According to ML-r2SCAN+rVV10, ZnCa3N2F2 (102) [Imm2] has a surface energy of 0.93 J m-2.